# Properties predicted by machine learning for known or invented materials (not simulated directly)

Calculations on AuSr8O2 in C2/m with ML-r2SCAN+rVV10 yield a lowest plasma frequency of 1.65 eV.

With ML-r²SCAN, we obtain for Ag5MgZr6 in P2/m a lowest plasma frequency of 2.60 eV.